Estimates from a network trained on simulations for real and hypothetical materials (not calculations).

When Rh(111) on TaN-ended Ta2N(−12−11) (ε-Fe2N structure) is calculated with ML-r2SCAN+rVV10 (remark: this method failed a lab check), the work of separation is 5.09 J/m².
When the Cu(001)–scheelite-structured BaWO₄(101) interface is calculated with ML-r2SCAN+rVV10 (remark: this method failed a lab check), the work of separation is 0.53 J/m².